Estimated by a model fitted to DFT

[ML-estimated DFT-HSE06] bixbyite yttria, interstitial fluorine diffusion, q = +1: migration barrier = 2.41 eV
[estimated DFT-HSE06] α-quartz silica, interstitial zirconium diffusion, q = +4: migration barrier = 0.94 eV
[surrogate DFT-HSE06] 4H-SiC [P63mc], Ag on C's site next to B on Si's site (remark: shallow levels aren't counted): ε(+1/0) − E_v = 0.87 eV
[ML-predicted DFT-HSE06] molybdenite (molybdenum disulphide) [P63/mmc, no. 194], substitutional hafnium on the molybdenum site complexed with a molybdenum monovacancy (Hf_Mo–V_Mo): association energy (energy released on pairing) for (Hf_Mo-V_Mo)⁰ formed from Hf_Mo⁰ + V_Mo⁰ = 1.09 eV
[surrogate DFT-HSE06] baddeleyite-type hafnia, interstitial nitrogen complexed with interstitial sodium (N_i–Na_i) (remark: shallow levels aren't counted): ε(0/−2) − E_v = 3.47 eV
[surrogate DFT-r2SCAN] Al2O3 [C2/m], Sb migration by the interstitial mechanism, θ-phase, charge +1: migration barrier = 0.47 eV
[ML-predicted DFT-HSE06] ZrSiO4 [I41/amd], Ca on Zr's site next to a vacancy of Si: association energy (energy released on pairing) for (Ca_Zr-V_Si)⁻⁶ formed from Ca_Zr⁻² + V_Si⁻⁴ = -1.97 eV
[ML-predicted DFT-r2SCAN] diamond-cubic silicon, vacancy-mediated fluorine diffusion on the silicon sublattice, q = -1: migration barrier = 1.85 eV
[ML-predicted DFT-HSE06] zinc-blende GaSb [F-43m], Na on Ga's site next to interstitial Ga: association energy (energy released on pairing) for (Na_Ga-Ga_i)⁺¹ formed from Na_Ga⁻² + Ga_i⁺³ = 1.97 eV
[ML-DFT-HSE06] c-indium(III) oxide, substitutional lanthanum on the indium site complexed with interstitial copper (La_In–Cu_i): association energy (energy released on pairing) for neutral defects = 0.22 eV
[ML-predicted DFT-HSE06] monoclinic zirconium dioxide [P21/c, no. 14], substitutional selenium on the oxygen site complexed with interstitial copper (Se_O–Cu_i) (remark: shallow levels aren't counted): ε(+2/+1) − E_v = 2.28 eV
[ML-predicted DFT-HSE06] zircon-type hafnium silicate, silicon monovacancy complexed with interstitial carbon (V_Si–C_i): association energy (energy released on pairing) for (V_Si-C_i)⁰ formed from V_Si⁻¹ + C_i⁺¹ = 6.64 eV
[ML-estimated DFT-HSE06] alpha-calcium fluoride, native fluorine interstitial complexed with interstitial nitrogen (F_i–N_i): association energy (energy released on pairing) for (F_i-N_i)⁻¹ formed from F_i⁻¹ + N_i⁰ = 0.15 eV
[surrogate DFT-HSE06] wurtzite gallium nitride, substitutional tin on the gallium site complexed with interstitial lithium (Sn_Ga–Li_i) (remark: shallow levels aren't counted): E_c − ε(+2/0) = 0.16 eV
[surrogate DFT-HSE06] w-aluminum nitride, substitutional iodine on the nitrogen site complexed with an aluminum monovacancy (I_N–V_Al): association energy (energy released on pairing) for (I_N-V_Al)⁻¹ formed from I_N⁺² + V_Al⁻³ = 4.93 eV
[ML-DFT-HSE06] monoclinic IGZO [P2/m, no. 10], substitutional cadmium on the gallium site complexed with interstitial cobalt (Cd_Ga–Co_i), atomically ordered alloy (remark: shallow levels aren't counted): E_c − ε(+1/0) = 0.63 eV